Machine-learning estimates, not calculations

surrogate DFT-HSE06 predicts that Ge on Zn's site next to Sr on Zn's site in wurtzite ZnO (space group P63mc) (remark: shallow levels aren't counted) has a trap level E_t − E_v (1+/2+) of 2.36 eV.
estimated DFT-HSE06 predicts that a W substitutional on Y complexed with a Fe substitutional on Y in cubic yttrium oxide (space group Ia-3) has a binding energy ((Fe_Y-W_Y)••• from Fe_Y× + W_Y•••, positive if bound) of 0.39 eV.
ML-predicted DFT-HSE06 gives C on Si's site next to Pt on C's site in 3C-SiC (space group F-43m) (remark: shallow levels aren't counted) a trap level E_t − E_v (0/1+) of 1.35 eV.
ML-predicted DFT-HSE06 predicts that a C interstitial defect complexed with a Zr substitutional on Al in wurtzite aluminum nitride (remark: shallow levels aren't counted) has a trap depth E_c − E_t (2+/3+) of 4.72 eV.
ML-estimated DFT-HSE06 predicts that a Ca substitutional on Hf complexed with a Be substitutional on Hf in monoclinic hafnium oxide (space group P21/c) (remark: shallow levels aren't counted) has a trap level E_t − E_v (1-/0) of 1.3 eV.
estimated DFT-HSE06 gives a Cl interstitial defect complexed with a Be interstitial defect in 2H-tungsten disulfide (space group P63/mmc) (remark: shallow levels aren't counted) a trap level E_t − E_v (0/1+) of 1.22 eV.
estimated DFT-HSE06 gives Mo on Ga's site next to P on Ga's site in β-Ga2O3 (space group C2/m) a binding energy (Fermi level at the host's own trapped hole's level, positive if bound) of -1.65 eV.
estimated DFT-HSE06 gives a Mo substitutional on Zr complexed with a Hf substitutional on Zr in monoclinic zirconia (space group P21/c) (remark: shallow levels aren't counted) a trap level E_t − E_v (0/1+) of 3.25 eV.
estimated DFT-HSE06 gives a Ni interstitial defect complexed with a Li interstitial defect in silicon-I a binding energy ((Li_i-Ni_i)• from Li_i• + Ni_i×, positive if bound) of 0.08 eV.
ML-estimated DFT-HSE06 predicts that Hf on Zn's site next to Nb on Zn's site in ZnTe (space group F-43m) (remark: shallow levels aren't counted) has a trap level E_t − E_v (0/1+) of 1.62 eV.
surrogate DFT-HSE06 gives a Ta substitutional on B complexed with a S substitutional on N in hexagonal boron nitride a binding energy ((S_N-Ta_B)• from S_N• + Ta_B×, positive if bound) of 1.05 eV.
surrogate DFT-HSE06 predicts that Hf on Si's site next to Zr on Si's site in beta-Si3N4 (space group P63/m) has a binding energy (neutral pair from neutral constituents, positive if bound) of 0.03 eV.
ML-DFT-r2SCAN gives Te_i migration in tungsten diselenide (space group P63/mmc) (bulk 2H, q=+2) a migration barrier of 1.27 eV.
ML-predicted DFT-HSE06 predicts that Al on Mg's site next to interstitial N in MgO (space group Fm-3m) (remark: shallow levels aren't counted) has a trap level E_t − E_v (3+/4+) of 0.14 eV.
surrogate DFT-HSE06 gives a N substitutional on P complexed with a Ge substitutional on In in zinc-blende indium phosphide (remark: shallow levels aren't counted) a trap level E_t − E_v (1-/0) of 1.35 eV.
ML-predicted DFT-HSE06 predicts that a Ga substitutional on Si complexed with a Cu substitutional on Si in alpha-quartz silica has a binding energy (Fermi energy at mid-gap, positive if bound) of -0.67 eV.
estimated DFT-HSE06 predicts that Mo on Al's site next to Y on Al's site in alpha-Al2O3 (space group R-3c) (remark: shallow levels aren't counted) has a trap level E_t − E_v (2+/3+) of 1.67 eV.
ML-DFT-HSE06 predicts that a Cl interstitial defect complexed with a Zr substitutional on Ge in rutile germanium dioxide (remark: shallow levels aren't counted) has a trap level E_t − E_v (1-/1+) of 2.95 eV.
ML-DFT-HSE06 predicts that a vanadium interstitial defect complexed with a Br substitutional on S in cubic zinc sulfide has a binding energy (Fermi energy at the conduction band edge, positive if bound) of 0.54 eV.
estimated DFT-HSE06 predicts that a Si-site vacancy complexed with a Sc substitutional on Si in sinoite (disilicon dinitride oxide) has a binding energy (Fermi energy at the valence band edge, positive if bound) of 1.91 eV.
ML-estimated DFT-HSE06 predicts that a C interstitial defect complexed with a substitutional In impurity in diamond-cubic germanium (space group Fd-3m) (remark: shallow levels aren't counted) has a trap level E_t − E_v (1-/0) of 0.46 eV.
ML-DFT-r2SCAN predicts that W_i migration in hafnium silicate (space group I41/amd) (zircon-type, q=+3) has a migration barrier of 1.06 eV.
ML-estimated DFT-r2SCAN predicts that vacancy-assisted diffusion of substitutional H on Si sites in nickel disilicide (space group Fm-3m) (fluorite-type) has a migration barrier of 1.46 eV.
ML-estimated DFT-HSE06 gives a Zr-site vacancy complexed with a La substitutional on Hf in ordered Hf0.5Zr0.5O2 (space group Pc) (ordered alloy phase) a binding energy ((La_Hf-V_Zr)′′′ from La_Hf′ + V_Zr′′, positive if bound) of 0.59 eV.